Surrogate-model predictions

Vacancy-mediated vanadium diffusion on the silicon sublattice in 3C-silicon carbide (F-43m, no. 216) (neutral charge state) was studied in ML-r²SCAN, where its migration barrier equals 5.14 eV. Se migration by the vacancy mechanism in C (Fd-3m) (diamond-cubic, on C's site, paired with a vacancy of C, charge -2) was studied in ML-predicted HSE06, where its migration barrier equals 8.67 eV. Vacancy-mediated fluorine diffusion on the arsenic sublattice in zinc-blende aluminum arsenide (F-43m, no. 216) (1+ charge state) was studied in ML-estimated HSE06, where its migration barrier equals 2.59 eV. Within ML-predicted HSE06, chromium interstitial migration in wurtzite aluminum nitride (P6$_{3}$mc, no. 186) (1+ charge state) is found to have a migration barrier of 2.15 eV. Within ML-r²SCAN, tungsten interstitial migration in α-quartz germania (P3$_{1}$21, no. 152) (1+ charge state) is found to have a migration barrier of 1.44 eV. N migration by the vacancy mechanism in CaF2 (Fm-3m) (fluorite-type, on F's site, paired with a vacancy of F, charge -1) was studied in ML-HSE06, where its migration barrier equals 1.5 eV. Fe migration by the interstitial mechanism in SnO (P4/nmm) (tetragonal, charge +1) was studied in surrogate r²SCAN, where its migration barrier equals 0.55 eV. Within estimated r²SCAN, N migration by the interstitial mechanism in ZnO (P63mc) (wurtzite, charge -3) is found to have a migration barrier of 1.69 eV. Vacancy-mediated sulfur diffusion on the oxygen sublattice in zircon-type hafnium silicate (I4$_{1}$/amd, no. 141) (2- charge state) was studied in ML-estimated r²SCAN, where its migration barrier equals 4.39 eV. Within estimated r²SCAN, C migration by the interstitial mechanism in SnO2 (P42/mnm) (rutile, charge 0) is found to have a migration barrier of 1.51 eV. Within estimated r²SCAN, Ti migration by the vacancy mechanism in TaN (P-6m2) (WC-type, on N's site, paired with a vacancy of N) is found to have a migration barrier of 4.82 eV. Within ML-r²SCAN, rhenium interstitial migration in α-quartz silica (P3$_{2}$21, no. 154) (2+ charge state) is found to have a migration barrier of 0.99 eV.